| compound | symmetry | system | method | remark | result |
|---|---|---|---|---|---|
| In0.8125Al0.1875As0.375P0.625/In0.4375Al0.5625As0.875Sb0.125 heterostructure on a (001) InP substrate | - | - | ML-HSE06 with spin–orbit coupling | this method failed a lab check | conduction-band offset (second layer minus the first layer) 0.21 eV |
| InSb(110)/Sc4C3(110) interface | - | - | ML-r2SCAN+rVV10 with HSE06 band edges | - | valence-band offset (film minus the substrate) -0.45 eV |
| glassy Ga28As18Se54 (at.%) | - | - | an ML model of a learned potential | - | specific mass 4.51 g/cm³ |
| Ag4CsFr7As12O36 | P-1, triclinic | - | ML-DFT-r2SCAN | - | heat of formation -1.42 eV per atom |
| Zr3Nd2N3 | C2/m, monoclinic | - | ML-r2SCAN, from the Fermi surface | - | average plasma frequency 2.87 eV |
| glassy Ag18Se82 (at.%) | - | - | ML-r2SCAN+rVV10 | a learned potential made the glass | gravimetric density 5.29 g/cm³ |
| BeCoZr2B5 | P3m1, trigonal | - | ML-DFT-PBEsol | - | bulk resistivity at room temperature 22.7 μΩ·cm |
| glassy In21Ge20As5Se54 (at.%) | - | - | ML-DFT-r2SCAN | a learned potential made the glass | εs 18.1 |
| Ba4CaSe4N8F2 | P21/c, monoclinic | vacancy-mediated F self-diffusion, ion charge: -1, path: the easiest | ML-r2SCAN on a learned potential's paths | - | diffusion energy barrier 1.36 eV |
| glassy HfO2–La2O3–ZrO2–SiO2 (61.1 mol% HfO2, 11.1 mol% La2O3, 17.8 mol% ZrO2, 10 mol% SiO2) | - | - | ML-r2SCAN+rVV10 | a learned potential made the glass | energy of formation -3.69 eV per atom |
| CeNaO5As | C2/c, monoclinic | - | ML-DFT-r2SCAN | - | effective mass of holes 3.3 m_e |
| CdSe (cadmium selenide) | F-43m, cubic | - | ML-r2SCAN and r2SCAN+rVV10 | - | low-frequency dielectric constant 9.9 |
| ScRh3(100) contact on Mg2NF(001), lattice match 3 | - | - | ML-r2SCAN+rVV10 with HSE06 band edges | this method failed a lab check | n-type Schottky barrier height 1.68 eV |
| Be2ZnNa2O4 | Cm, monoclinic | - | ML-DFT-r2SCAN | - | electronic part of the relative permittivity at the r²SCAN level 2.90 |
| AgOsCl6 | P42/m | - | ML-r2SCAN+rVV10 | - | effective mass of holes 3.8 m_e |
| amorphous Zr42Sn32Bi26 oxide | - | - | ML-DFT-r2SCAN | a learned potential made the glass | εs 20.8 |
| Ag2Ca3Zr5 | R-3m, rhombohedral | - | ML-r2SCAN, quasi-harmonic to first order | - | r2SCAN-calculated average linear thermal expansivity at T = 300 K 11.6 ppm/K |
| Sr9B2I2BrN7 | P21212 | - | ML-DFT-r2SCAN | without LO-TO splitting | highest Γ-point phonon frequency 1625 cm-1 |
| Nb11Si3BiSbP | Fmmm, orthorhombic | vacancy-mediated Bi self-diffusion, path: the easiest | ML-r2SCAN on a learned potential's paths | - | diffusion energy barrier 1.80 eV |
| a-Co64Ni31C5 (at.%) | - | - | ML-DFT-r2SCAN | a learned potential made the glass | gravimetric density 8.81 g/cm³ |
| AlCu14Mn | C2/m, monoclinic | - | ML-DFT-r2SCAN | - | bulk resistivity at room temperature 6.9 μΩ·cm |
| Se2S5 | P21, monoclinic | at a temperature of 300 K | ML-DFT-r2SCAN | - | monoisotopic lattice thermal conductivity 0.97 W m-1 K-1 |
| Pd3B on diamond(110) | - | - | ML-r2SCAN with HSE06 band edges | this method failed a lab check | n-type Schottky barrier height 4.18 eV |
| In6YLa | P4/mmm, tetragonal | - | ML-DFT-r2SCAN | - | estimated energy band gap 0.00 eV |
| glassy HfO2–Nb2O5–SiO2 (81.7 mol% HfO2, 7.5 mol% Nb2O5, 10.8 mol% SiO2) | - | - | ML-r2SCAN with HSE06's shift | a learned potential made the glass; this method failed a lab check | estimated band gap energy by the Tauc method 4.49 eV |
| Zr2SiN4 | Fd-3m, cubic | - | ML-DFT-r2SCAN | - | estimated energy band gap 0.00 eV |
| glassy Pb18Se35S47 (at.%) | - | - | ML-r2SCAN with HSE06's shift | a learned potential made the glass; this method failed a lab check | estimated band gap energy by the Tauc method 1.27 eV |
| amorphous ZrO2 with a Nb3Fe metal gate | - | - | ML-DFT-r2SCAN | a learned potential made the glass | ideal work of separation with unrelaxed surfaces 3.34 J/m2 |
| Ti3AlC2 on 3C-SiC(001) | - | - | ML-r2SCAN with HSE06 band edges | this method failed a lab check | n-type Schottky barrier height 0.22 eV |
| t-HfO2(100)/ThOS(001) interface | - | - | ML-r2SCAN+rVV10 with HSE06 band edges | - | valence-band offset (film minus the substrate) -0.63 eV |
| BiDy3Cs4Se2S6 | I4/mmm, tetragonal | - | ML-r2SCAN+rVV10 | - | effective mass of holes 0.94 m_e |
| PdS2(001) grown on CuInTe2(001), lattice match 2 | - | - | ML-r2SCAN+rVV10 | this method failed a lab check | ideal work of separation (W_sep) 0.23 J/m2 |